Surrogate-model predictions

According to surrogate r²SCAN+rVV10, Pm-3m Sc3InN(111) on 6H SiC(0001)B (remark: this method failed a lab check: work of separation) has a work of separation of 4.6 J/m^2.